rhombohedral Ta₂B₂C(01-18) surface in R-3m, no. 166 by ML-r2SCAN meta-GGA => E_vac − EF 3.96 eV